Surrogate-model predictions

1. I4/mmm SrGa4(103) on Fm-3m NbN(100): ML-r²SCAN+rVV10 interface separation energy 1.22 J m-2
2. NbC(100) [Fm-3m] grown on LaCuOS(102) [P4/nmm]: ML-r²SCAN+rVV10 (remark: this method failed a lab check: work of separation) interface separation energy 1.08 J m-2
3. Zr3Al3C5(0001) [P63/mmc] grown on V2AlC(0001) [P63/mmc]: ML-r²SCAN+rVV10 interface separation energy 3.33 J m-2
4. Al(001) coating on MoB(112): ML-r²SCAN+rVV10 (remark: this method has passed no lab check, and failed one on pairs that react) work of interfacial separation per unit area 3.15 J m-2
5. Ga(010) coating on MoB2(10−14): ML-r²SCAN+rVV10 (remark: this method has passed no lab check, and failed one on pairs that react) work of interfacial separation per unit area 2.64 J m-2
6. ScRh3(111) [Pm-3m] grown on Cu(111) [Fm-3m]: ML-r²SCAN+rVV10 interface separation energy 3.57 J m-2
7. Zr3Al3C5(0001) [P63/mmc] grown on ScSb(100) [Fm-3m]: ML-r²SCAN+rVV10 interface separation energy 1.66 J m-2
8. TiN(001) coating on OsO2(101): ML-r²SCAN+rVV10 (remark: this method has passed no lab check, and failed one on pairs that react) work of interfacial separation per unit area 2.57 J m-2
9. Xe(100) [Fm-3m] grown on Cu2CdSiTe4(001) [I-42m]: ML-r²SCAN+rVV10 interface separation energy 0.2 J m-2
10. MgF2(100) [P42/mnm] grown on Si3Ge(112) [P-4m2] [diamond structure (110)]: ML-r²SCAN+rVV10 interface separation energy 0.6 J m-2
11. Ti3Se4(10-10) [P63/m] grown on RuO2(100) [P42/mnm]: ML-r²SCAN+rVV10 interface separation energy 2.14 J m-2
12. I4/mmm Bi2O2Se(101) on R-3 SbI3(0001): ML-r²SCAN+rVV10 interface separation energy 0.31 J m-2
13. Pbcn Mo2C(111) on I41/a CaMoO4(101): ML-r²SCAN+rVV10 (remark: this method failed a lab check: work of separation) interface separation energy 1.64 J m-2
14. P6/mmm TaB2(0001) on Fm-3m K2Pt(111): ML-r²SCAN+rVV10 (remark: this method failed a lab check: work of separation) interface separation energy 0.95 J m-2
15. Sr3SnO(100) [Pm-3m] grown on Sm(0001) [P63/mmc]: ML-r²SCAN+rVV10 interface separation energy 1.49 J m-2
16. BaAg2(011) [Imma] grown on Ta2AlC(0001) [P63/mmc]: ML-r²SCAN+rVV10 interface separation energy 2.1 J m-2
17. Nb3Te(110) [Pm-3n] grown on Ta2AlC(0001) [P63/mmc]: ML-r²SCAN+rVV10 interface separation energy 4.62 J m-2
18. Co2Al9(001) [P21/c] grown on LiTl(110) [Pm-3m]: ML-r²SCAN+rVV10 interface separation energy 1.68 J m-2
19. P63/mmc K3Sb(0001) on P-3m1 CaZn2P2(0001): ML-r²SCAN+rVV10 interface separation energy 0.48 J m-2
20. Cr5B3(101) [I4/mcm] grown on BiO2(100) [C2/c]: ML-r²SCAN+rVV10 (remark: this method failed a lab check: work of separation) interface separation energy 3.28 J m-2
21. ThRh3(100) [Pm-3m] grown on Ni3S2(10-11) [R32]: ML-r²SCAN+rVV10 interface separation energy 3.3 J m-2
22. P63/mmc La(0001) on C2/c Pd5B2(100): ML-r²SCAN+rVV10 interface separation energy 3.36 J m-2
23. SrSn(010) [Cmcm] grown on PbI2(0001) [P63mc] [4H polytype]: ML-r²SCAN+rVV10 (remark: this method failed a lab check: work of separation) interface separation energy 0.37 J m-2
24. Pm-3m ZrRu(100) on P63/mmc Be(10-10): ML-r²SCAN+rVV10 interface separation energy 4.78 J m-2
25. BaZnF4(010) [Cmc21] grown on RbLaS2(0001) [R-3m]: ML-r²SCAN+rVV10 interface separation energy 0.19 J m-2
26. Pm-3n Mo3Ge(110) on P63/mmc TiSe(10-10): ML-r²SCAN+rVV10 interface separation energy 3.02 J m-2
27. P-3m1 Sb2Te(0001) on Pbcn AlTaO4(010): ML-r²SCAN+rVV10 (remark: this method failed a lab check: work of separation) interface separation energy 0.34 J m-2
28. Bi(0001) coating on Ru-terminated RuSi(111): ML-r²SCAN+rVV10 (remark: this method has passed no lab check, and failed one on pairs that react) work of interfacial separation per unit area 1.89 J m-2
29. ThN(110) [Fm-3m] grown on LaAlO3(110) [Pm-3m]: ML-r²SCAN+rVV10 (remark: this method failed a lab check: work of separation) interface separation energy 2.61 J m-2
30. PtCoO2(0001) [R-3m] grown on Rb2PtCl6(111) [Fm-3m]: ML-r²SCAN+rVV10 (remark: this method failed a lab check: work of separation) interface separation energy 1.54 J m-2
31. PtSn2(110) [Fm-3m] grown on CuAu(001) [P4/mmm]: ML-r²SCAN+rVV10 interface separation energy 2.31 J m-2
32. Au(111) coating on ZrSi(111): ML-r²SCAN+rVV10 (remark: this method has passed no lab check, and failed one on pairs that react) work of interfacial separation per unit area 2.77 J m-2